Task: estimate the ML-r²SCAN+rVV10 result for the Pd(111)/PtSi(111) interface (remark: this method failed a lab check).
Answer: work of separation (WoS) 3.60 J/m^2

Q: What does ML-r²SCAN+rVV10 give for the Ga(010)/Ca-terminated CaSnO$_3$(010) interface (remark: this method failed a lab check)?
A: The work of separation (WoS) is 0.93 J/m^2.

Q: What does ML-r²SCAN+rVV10 give for the Sb(0001)/Mo-terminated Mo$_2$B(001) interface (remark: this method failed a lab check)?
A: The work of separation (WoS) is 2.26 J/m^2.

Q: What does ML-r²SCAN+rVV10 give for Rh(111) on B-ended HfB2(0001) (aluminium diboride structure) (remark: this method failed a lab check)?
A: The work of separation (WoS) is 5.24 J/m^2.

Task: estimate the ML-r²SCAN+rVV10 result for the In(101)/PdCoO$_2$(01$\bar{1}$2) interface (remark: this method failed a lab check).
Answer: work of separation (WoS) 1.65 J/m^2

Q: What does ML-r²SCAN+rVV10 give for the CuPd(110)/Ti-terminated PbTiO$_3$(100) interface (remark: this method failed a lab check)?
A: The work of separation (WoS) is 1.38 J/m^2.

Task: estimate the ML-r²SCAN+rVV10 result for Ni(001) on Mo2N(100) (anti-anatase structure) (remark: this method failed a lab check).
Answer: work of separation (WoS) 4.00 J/m^2

Task: estimate the ML-r²SCAN+rVV10 result for TiN(001) on CaMoO4(112) (scheelite structure) (remark: this method failed a lab check).
Answer: work of separation (WoS) 0.98 J/m^2

Q: What does ML-r²SCAN+rVV10 give for the Y(0001)/Zr-terminated ZrB$_2$(0001) interface (remark: this method failed a lab check)?
A: The work of separation (WoS) is 2.97 J/m^2.

Q: What does ML-r²SCAN+rVV10 give for the Mo(110)/4H-type SiC(11$\bar{2}$0) interface (remark: this method failed a lab check)?
A: The work of separation (WoS) is 3.92 J/m^2.

Task: estimate the ML-r²SCAN+rVV10 result for Ni(111) on Ta2Si(101) (CuAl2 structure) (remark: this method failed a lab check).
Answer: work of separation (WoS) 4.69 J/m^2

Task: estimate the ML-r²SCAN+rVV10 result for the Tl(0001)/YPO$_4$(100) interface (remark: this method failed a lab check).
Answer: work of separation (WoS) 0.46 J/m^2